# Neural-network predictions

ML-r2SCAN run on Li3CoN2 [Ibam, orthorhombic], V_N^{0}, under nitrogen-rich conditions finished: formation enthalpy = 2.09 eV
ML-r2SCAN+U run on Ta6Nb2V16Po9O27 [Pc], neutral O vacancy, O-rich finished: formation enthalpy = 5.17 eV
ML-r2SCAN+rVV10 run on CeAsS3 [R3m, rhombohedral], V_S^{0}, under sulfur-rich conditions finished: formation enthalpy = 1.38 eV
ML-r2SCAN run on olivine-type LiScGeO4, V_Ge^{0}, under germanium-rich conditions finished: formation enthalpy = 9.25 eV
ML-r2SCAN run on LaSc7O12 [I2_12_12_1, orthorhombic], V_La^{0}, under lanthanum-rich conditions finished: formation enthalpy = 12.59 eV
ML-r2SCAN run on Ca2ZnBiN [P4/mmm], neutral N vacancy, N-rich finished: formation enthalpy = 1.62 eV
ML-r2SCAN run on KBa3CaSiS4 [I-4], neutral S vacancy, S-rich finished: formation enthalpy = 5.00 eV
ML-r2SCAN run on TmNb7O19 [P-6c2, hexagonal], V_O^{0}, under oxygen-rich conditions finished: formation enthalpy = 4.00 eV
ML-r2SCAN run on V3PdN [Pm-3m, cubic], v_N^{0}, under nitrogen-rich conditions finished: formation enthalpy = 3.78 eV
ML-r2SCAN+rVV10 run on Ba2GaTiS5 [Cmc2_1, orthorhombic], V_Ba^{0}, under barium-rich conditions finished: formation enthalpy = 5.19 eV
ML-r2SCAN+rVV10 run on Li3In3RhAuS8 [P3, trigonal], V_Au^{0}, under gold-rich conditions finished: formation enthalpy = 0.59 eV
ML-r2SCAN+rVV10 run on Ba2AgSi2AsTe3 [P-6m2], neutral Ag vacancy, Ag-rich finished: formation enthalpy = 0.27 eV
ML-r2SCAN run on Li2BePtF8 [P2_12_12, orthorhombic], V_F^{0}, under fluorine-rich conditions finished: formation enthalpy = 3.21 eV
ML-r2SCAN+U run on NiPtF6 [R-3, rhombohedral], V_Pt^{0}, under platinum-rich conditions finished: formation enthalpy = 9.74 eV
ML-r2SCAN run on Sc4Pd3As [R-3m, rhombohedral], V_Sc^{0}, under scandium-rich conditions finished: formation enthalpy = 1.68 eV
ML-r2SCANh run on MgHfSi3O9 [R-3], neutral O vacancy, O-rich finished: formation enthalpy = 6.34 eV
ML-r2SCAN run on Ti5Si3C [P6_3/mcm, hexagonal], V_Si^{0}, under silicon-rich conditions finished: formation enthalpy = 3.49 eV
ML-r2SCAN+U run on K2PbTe3O12 [R-3m, rhombohedral], V_O^{0}, under oxygen-rich conditions finished: formation enthalpy = 1.78 eV
ML-r2SCAN run on tin dioxide [P3_221, trigonal], V_O^{0}, under oxygen-rich conditions finished: formation enthalpy = 2.65 eV
ML-r2SCAN+U run on GaVSiO4 [Cmcm, orthorhombic], v_O^{0}, under oxygen-rich conditions finished: formation enthalpy = 5.47 eV
ML-r2SCAN+rVV10 run on CaTi2Te5 [P2/c, monoclinic], V_Te^{0}, under tellurium-rich conditions finished: formation enthalpy = 1.68 eV
ML-r2SCAN run on Ti3TaAl2N2 [P3m1, trigonal], V_N^{0}, under nitrogen-rich conditions finished: formation enthalpy = 4.21 eV
ML-r2SCAN run on Cu2ZnO4 [I4_1/a, tetragonal], V_O^{0}, under oxygen-rich conditions finished: formation enthalpy = 1.69 eV
ML-r2SCAN run on TaVMo4 [Cmmm], neutral Mo vacancy, Mo-rich finished: formation enthalpy = 3.49 eV